Estimated by a model fitted to DFT

Compound; Functional; Remark; Ideal work of separation [J/m2]
film of cubic InAs (110) on tetragonal LuPO4 (100); ML-predicted r²SCAN+rVV10; -; 0.71
I4/mcm Ta2Si(112) on Im-3m Nb(100); ML-predicted r²SCAN+rVV10; -; 4.29
Pt(111) on Ni2B(112) (CuAl2 structure); ML-predicted r²SCAN+rVV10; this method has passed no lab check, and failed one on pairs that react; 4.08
film of cubic Mo3Si (100) on cubic Cu3NbS4 (100); ML-predicted r²SCAN+rVV10; this method failed a lab check: work of separation; 1.96
Re (0001) on top of Ti-terminated Ti5Si3 (10−11) (Mn5Si3 structure); ML-predicted r²SCAN+rVV10; this method has passed no lab check, and failed one on pairs that react; 4.4
Fd-3m ScNi2(100) on Fm-3m Co(100); ML-predicted r²SCAN+rVV10; -; 4.39
film of B2 NdCd (100) on rhombohedral Sr3P2O8 (01-12); ML-predicted r²SCAN+rVV10; this method failed a lab check: work of separation; 1.03
Pd (111) on top of CaF2 (111) (fluorite structure); ML-predicted r²SCAN+rVV10; this method failed a lab check: a work of adhesion's change between two substrates; 0.57
Fm-3m CoSi2(111) on P3121 BaZnO2(10-10); ML-predicted r²SCAN+rVV10; this method failed a lab check: work of separation; 1.83
film of rhombohedral LiPb (11-20) on tetragonal CoSn2 (101); ML-predicted r²SCAN+rVV10; -; 1.06
Fd-3m YRh2(111) on Pm-3m VRh3(111); ML-predicted r²SCAN+rVV10; -; 4.03
film of rhombohedral NiS (02-21) on cubic Ge (110); ML-predicted r²SCAN+rVV10; this method failed a lab check: work of separation; 1.61